Estimated by a model fitted to DFT

According to ML-estimated HSE06, gold on the silicon site paired with a Zn_Si substitution in Si-I has a binding energy of the complex formed via Au_Si(+1) + Zn_Si(0) → Au_Si–Zn_Si(+1) of 1.63 eV. At the ML-estimated HSE06 level, tantalum on the silicon site next to a vacancy on the zirconium site in zircon, ZrSiO4 shows a binding energy in the neutral charge state of 5.12 eV. According to ML-predicted HSE06, interstitially diffusing Mo carrying total charge 0 in GaN (wurtzite) has a migration energy of 1.82 eV. At the estimated r2SCAN level, the +3 state of As interstitial in anatase TiO2 shows a kinetic barrier to long-range diffusion of 1.45 eV. At the ML-predicted HSE06 level, F on the C sublattice paired with a single Cu interstitial at nearest-neighbour distance in 4H-SiC (P63mc) shows a binding energy for all-neutral constituents of 2.46 eV. According to ML-predicted HSE06, a vacancy on the Ge site beside substitutional In on the Ge sublattice in quartz-type GeO2 has a binding energy (attraction positive) for In_Ge(0) + v_Ge(0) → In_Ge–v_Ge(0) of 1.99 eV. According to ML-HSE06, the Re_Ga-Te_As pair in zinc-blende GaAs has a binding energy of the complex formed via Re_Ga(+1) + Te_As(+1) → Re_Ga–Te_As(+2) of -0.17 eV. At the ML-HSE06 level, a single Sc atom replacing Ga directly beside the As-on-In substitution in CuAu-I ordered InGaAs2 (P-4m2) (an ordered alloy) shows a binding energy (attraction positive) for As_In(+1) + Sc_Ga(0) → As_In–Sc_Ga(+1) of 0.17 eV. At the ML-HSE06 level, a nearest-neighbor pair of an extra, interstitial Cu atom and a Li atom occupying a C site in diamond shows a neutral binding energy of 5.69 eV. According to ML-predicted HSE06, the Te_O-V_O pair in tetragonal SrTiO3 has a binding energy (positive if they attract) (Te_O(+2) + v_O(+2) → Te_O–v_O(+4)) of 0.46 eV. At the estimated HSE06 level, Be on O's site next to Ta on Be's site in wurtzite BeO shows a defect-pair binding energy for Be_O(+1) + Ta_Be(+2) → Be_O–Ta_Be(+3) of 2.46 eV. At the ML-HSE06 level, the nearest-neighbour configuration of a single Ti atom replacing Hf and the Se-on-O substitution in Hf0.5Zr0.5O2 in hafnia's polar orthorhombic form, with Hf and Zr in alternate (001) planes shows an energy released by the reaction Se_O(+2) + Ti_Hf(0) → Se_O–Ti_Hf(+2) of 0.99 eV. According to ML-predicted HSE06, Sn on In's site next to interstitial Be in ZB InP has a binding energy when E_F lies at the valence band's top of -0.76 eV. At the ML-predicted HSE06 level, one H atom in an interstitial position and substitutional Be on the Zr site side by side in monoclinic ZrO2 (P21/c) shows a binding energy for all-neutral constituents of 4.63 eV. At the estimated HSE06 level, As on the N sublattice as a nearest neighbour of one Ge atom in place of a host Al atom in 2H-AlN (remark: shallow levels aren't counted) shows a (+2/+1) level measured from the valence band maximum of 0.55 eV. At the surrogate HSE06 level, Se on the O sublattice with Sc at a site normally held by Zn as its nearest neighbour in crystalline InGaZnO4, with Ga and Zn ordered in rows (remark: shallow levels aren't counted) shows a +3/+2 transition level relative to the CBM (downward) of 2.41 eV. At the ML-HSE06 level, Cl at a site normally held by O directly beside one As atom in place of a host Ga atom in β-Ga2O3 (remark: shallow levels aren't counted) shows a transition level above valence band (+3/+1) of 2.27 eV. At the estimated HSE06 level, the F-on-O substitution paired with one Re atom in place of a host In atom at nearest-neighbour distance in cubic In2O3 shows a binding energy (attraction positive) for F_O(+1) + Re_In(+3) → F_O–Re_In(+4) of -1.14 eV. At the surrogate HSE06 level, As_Hf bound to a nearest-neighbour Hf vacancy [-3] in HfO2 (polar orthorhombic) shows a migration barrier of 3.1 eV. At the ML-estimated HSE06 level, the Be_i defect adjacent to the H_i defect in zinc-blende GaP (remark: shallow levels aren't counted) shows a thermodynamic charge transition level (+3/+1) from the valence band of 0 eV. At the surrogate HSE06 level, the Nb_Al-V_O pair in θ-Al2O3 shows a binding energy, neutral complex from neutral partners of 0.95 eV. According to ML-predicted HSE06 hybrid DFT, Ta on Zn's site next to interstitial vanadium (V, which isn't a vacancy) in wurtzite ZnO (P63mc) has a pairing energy (positive = bound) for $\mathrm{Ta_{Zn}}^{•••}$ + $\mathrm{vanadium_{i}}^{•••}$ → ($\mathrm{Ta_{Zn}}$–$\mathrm{vanadium_{i}}$)$^{••••••}$ of -2.87 eV. According to ML-estimated HSE06, In on B's site next to S on N's site in bulk hexagonal BN has a binding energy for E_F pinned at mid-gap of 0.4 eV. According to surrogate HSE06, Sc substituting for Si paired with O substituting for N at nearest-neighbour distance in beta-Si3N4 (P63/m) has a charge-neutral pair binding energy of 5.25 eV.